{"formula": "Ti2FeZnSb2", "sg": "I-42d", "xc": "ML-DFT-r2SCAN", "electron mass (in the ab plane) [m_e]": 1.24}
{"formula": "Li4FeH6", "sg": "R-3c", "xc": "ML-DFT-r2SCAN", "electron mass (in the ab plane) [m_e]": 1.32}
{"formula": "Sr15Se12SO2", "sg": "P6322", "xc": "ML-r²SCAN+rVV10", "electron mass (in the ab plane) [m_e]": 0.65}
{"formula": "YNpN2Se", "sg": "I4mm", "xc": "ML-DFT-r2SCAN", "electron mass (in the ab plane) [m_e]": 2.70}